Surrogate-model predictions

| Compound | Theory | Work of separation [J/m²] |
|---|---|---|
| Hf2Si(101) on a Ti2GaN(0001) substrate | ML-predicted r2SCAN+rVV10 | 3.9 |
| Sr4P2O(101) on a Mg2PN3(100) substrate | ML-predicted r2SCAN+rVV10 | 1.1 |